amorphous 68.2SrO-10.8Al2O3-18.2SiO2-2.8La2O3 (mol%) | ML-DFT (r2SCAN) (remark: a learned potential made the glass) | predicted energy gap including band tails: 3.66 eV
orthorhombic LaBi3O4Cl4 (No. 38) | ML-DFT (r2SCAN) | conduction-band effective mass: 0.43 m_0
amorphous Si69Al19B12 oxynitride with 18% N | ML-r2SCAN+rVV10 (remark: a learned potential made the glass) | Young's modulus E: 93 GPa
Pm-3m ErMg(110) on P42/mnm SnO2(101) | ML-r2SCAN+rVV10 (remark: this method failed a lab check) | work of interfacial separation: 5.03 J/m²
monoclinic Ti4NbAlSn8Rh6 (No. 8) | ML-DFT (r2SCAN) | E_form: -0.57 eV per atom
cubic Al (No. 225), isolated Ag solute atom | ML-DFT (r2SCAN) | solution energy relative to the elemental solute: 0.21 eV
monoclinic beryllium aluminum oxide Be2Al2O5 (No. 8), Cl dopant on an O site | ML-hybrid DFT (HSE06) (remark: further charges may be stable) | acceptor ionization energy (0/−): 6.56 eV
SrAgN (P63/mmc), N and Ag on each other's sites, charge: 0 | ML-DFT (r2SCAN) | formation energy of a close antisite pair: 3.09 eV
amorphous SiO2/HfO2 with a dipole layer of Sn oxide (3.6×10¹⁴ cations/cm²) | ML-DFT (r2SCAN) (remark: a learned potential made the glass; this method failed a lab check; the HfO2 is largely crystalline) | ΔVt: -0.016 V
Ta2Nb4V6Pt3Au (P-6m2) | ML-DFT (r2SCAN) | bulk modulus B0: 207 GPa
InTe(100) on a Ga2Se3(010) substrate | ML-r2SCAN+rVV10 with HSE06 band edges (remark: this method failed a lab check) | electron injection barrier: 1.08 eV
monoclinic lanthanum iron chromium oxide La2FeCrO6 (No. 14) | ML-hybrid DFT (HSE06) | high-frequency dielectric constant ε∞: 5.15
Yb3Si5/CdS(0001) Schottky junction | ML-DFT (r2SCAN) | energy per unit interface area: -0.96 J/m²
orthorhombic BaTiO3(010)/InSb(110) heterojunction | ML-r2SCAN+rVV10 with HSE06 band edges | valence band offset of the film with respect to the substrate: -3.14 eV
ZnS (F-43m), Li on Zn's site | ML-r2SCAN with HSE06 band edges (remark: further charges may be stable) | acceptor ionization energy (0/−): 0.25 eV
Cs2TcCl6 (Fm-3m), at 300 K | ML-r2SCAN+rVV10 | phonon thermal conductivity of the isotopically pure crystal: 0.93 W m-1 K-1